Surrogate-model predictions

ML-estimated r²SCAN+rVV10 predicts that YCu₅(0001)/Cu₃Al(021) has an interface separation energy of 3.38 J/m².